Estimates, from a fitted model

ML-estimated work function Φ [electron volts]
TlBi0.69Sb0.31Te2, 4.75
Fe1 O1 Sr3 [Pm-3m, cubic], 2.38
Ge4 Sc15, 3.25
P0.99Sb0.01, 4.27
Mo3 Pr1 Ti2, 3.34
Nd2 S1 Se2, 4.47
Ta0.4Ti0.6B2, 4.48
Ca1 Ga1 N1 Sn1 Sr1, 3.03
Al1 Cu2 Ga1 Se4, 5.14
Sc2Ge0.85Si0.15Se, 4.15
O2 P1, 5.25
Nd0.95Sm0.05, 3.11
La0.08Ni0.92B6, 4.97
Ta2SiTe4, 4.44
As2 Bi1 Cu1 Se6, 5.30
La0.59Nd0.41B6, 2.66
Na3 O1, 2.91
Cu0.55Ag0.45I, 5.54
Eu3 O1 Pd1, 2.47
Pt1 V2, 4.55
I7 Pb3 S1 Sm1, 4.75
PtB5.96C0.04 [Pm-3m, cubic], 5.30
BeAg2SnS4, 5.40
B6 Cr5 [Cmmm, orthorhombic], 4.61